Machine-learning estimates

ML-HSE run on Te85Si15 glass (remark: a learned potential made the glass) finished: predicted gap without tail states = 1.4 eV
ML-r2SCAN+rVV10 run on triclinic C4H10N3O5P (P-1) finished: mean electron mass = 9 m_e
ML-r2SCAN, quasi-harmonic to first order run on orthorhombic Ta3Co12Ni3SbAs (Amm2) finished: mean linear thermal expansion at 300 K by r2SCAN = 11 10⁻⁶/K
ML-r²SCAN run on Ca2MnNi2 (Immm) finished: predicted band gap = 0.0 eV
ML-r2SCAN+rVV10 with HSE06 band edges run on V8N(100)/cubic zirconia(110) Schottky contact, lattice match 2 (remark: this method failed a lab check) finished: electron barrier = 0.7 eV
ML-r²SCAN run on tetragonal YGa3 (I4/mmm), neutral Y monovacancy (V_Y), under yttrium-rich conditions finished: defect formation energy = 2.7 eV
ML-r2SCAN+rVV10 run on film of titanium(0001) on TiO2-terminated strontium titanate (001) (remark: this method failed a lab check) finished: work of separation = 3.2 J/m²
an ML model of the study of adsorption in HSE06+D4 (starting from r2SCAN's structures) run on cubic CuSnBi (100) surface (F-43m) finished: adsorption energy of CO by HSE06+D4 = -0.5 eV
ML-r2SCAN+rVV10 run on Cs3AcSb2O6 (P-3m1) finished: mean electron mass = 1.2 m_e
ML-r2SCAN+rVV10 with HSE06 band edges run on I-42d CdSiAs2(101) on Pca21 HfO2(210) finished: valence offset (film less substrate) = 3.1 eV
ML-r2SCAN+rVV10 run on As43Se39Ge18 glass (remark: a learned potential made the glass) finished: density = 4.5 g/cm³
an ML model of a dielectric-dependent hybrid + SOC run on interface of β-Ga2O3 with β-AlInxGa1−xO3 (x = 0.25), pseudomorphic on β-Ga2O3(−201) (remark: this method failed a lab check) finished: hole barrier from the first layer into the second = 0.0 eV
ML-r2SCAN+rVV10 with HSE06 band edges run on NaMgAs(001) grown on yttrium oxyfluoride (0001) finished: valence offset (film less substrate) = 4.4 eV
ML-r²SCAN run on orthorhombic Hf2NbC3 (Pnma) finished: shear modulus = 211 GPa
ML-r²SCAN run on rhombohedral Sn5S8 (R-3m) finished: shear modulus = 18 GPa
ML-r²SCAN run on orthorhombic LaInB12Mo2HN (012) surface (Pmmn) finished: surface energy = 2.1 J/m2
ML-r²SCAN run on a-SiO2/crystalline HfMoC2 interface (remark: a learned potential made the glass) finished: unrelaxed work of separation = 1.0 J/m²
ML-r2SCAN with HSE06 band edges run on film of ZrPt3 on cadmium telluride (001) (remark: this method failed a lab check) finished: electron barrier = 0.5 eV
ML-r²SCAN run on orthorhombic La3P2 (Pnma) finished: phonon-limited resistivity at 300 K = 171 μΩ cm
ML-r²SCAN run on Ge0.46Sc0.42La0.12O1.32N0.27 glass (remark: a learned potential made the glass) finished: formation energy = -2.6 eV/atom
ML-HSE run on triclinic ScAg4RhBr12 (P1) finished: predicted band gap = 0.2 eV
ML-r2SCAN+rVV10 run on amorphous Si65Ta30B5 oxide (remark: a learned potential made the glass) finished: formation energy = -3.0 eV/atom
an ML model of a dielectric-dependent hybrid + SOC run on interface of lanthanum scandate with SrZrxHf1−xO3 (x = 0.75), pseudomorphic on K0.5Na0.5TaO3(001) (remark: this method failed a lab check) finished: hole barrier from the first layer into the second = 0.6 eV
ML-r²SCAN run on orthorhombic Ga3ZrFe2 (Pmc2_1) finished: predicted band gap = 0.0 eV
ML-r²SCAN run on trigonal Sc2CaC3 (01-12) surface (P-3m1) finished: surface energy = 1.0 J/m2
ML-r²SCAN run on Y(SeO4)F (C2/m), neutral F vacancy, F-rich finished: defect formation energy = 4.8 eV
ML-r2SCAN+rVV10 run on film of chromium(110) on Si-terminated titanium silicon carbide (0001) (remark: this method failed a lab check) finished: work of separation = 4.2 J/m²
ML-r²SCAN run on Eu4Zn3O9 (Pnma) finished: mean electron mass = 14 m_e
ML-r2SCAN+rVV10 with HSE06 band edges run on Co(0001) on Al2SiO5(101) (andalusite structure) finished: electron barrier = 2.9 eV
ML-r²SCAN run on tetragonal AgPd3Hg5 (102) surface (P4/nmm) finished: work function = 4.4 eV
ML-r²SCAN run on film of RhIn on gallium arsenide (110) finished: interface energy = 0.8 J/m²
ML-r²SCAN run on non-crystalline Nb73B19Mg8 (remark: a learned potential made the glass; the modulus is about 15% above a fully relaxed glass's) finished: Young's modulus = 133 GPa